AlNi6V3 (P2_1/m, no. 11) | ML-r²SCAN | shear modulus 81 GPa